crystal	theory	remark	electron barrier [eV]
Hf(0001) (P63/mmc) on C(111) (Fd-3m)	ML-r2SCAN+rVV10 with HSE06 band edges	this method failed a lab check	4.21
Au(110) (Fm-3m) on Ho2O2Se(0001) (P-3m1)	ML-r2SCAN+rVV10 with HSE06 band edges	this method failed a lab check; 4f levels left out	2.08